Estimates, from a fitted model

Columns: ML-estimated elastic constant C33 [GPa]; ML-estimated melting temperature [K]
Ba(LiO)₂ is 141 1635
Rb₇Ag is 5.4 397
TaSe₀.₆Te₁.₄ is 68 1512
F₂ is 11.0 78.0
LuNO₄ is 144 1191
EuAu₂ is 103 1419
CuClF is 37.3 716
Mg₀.₉₇Ge₀.₀₃O₂H₂ (P3̄m1) is 49.6 1010
ordered Mo₀.₆W₀.₄C is 892 2997
BaCu₂(BO₃)₂ is 56 1426
In₀.₉₄B₀.₀₆ is 61 417
ErMgFeO₄ is 250 1935
ZnH₀.₁F₁.₉ is 152 1100
Ba₂AlF₇ is 106 1263
CaCrO₂ is 223 2145
PO (P63/mmc) is 31.4 581
ErV₀.₇₅As₀.₂₅O₄ is 296 1876
NbSb is 207 1944
Eu₂O₄Tc is 238 1936
Gd₀.₉₄Zr₀.₀₆ is 68 1405
MgIr4F14 is 74 932
GdPS₂Se₃Tl₄ is 49.7 897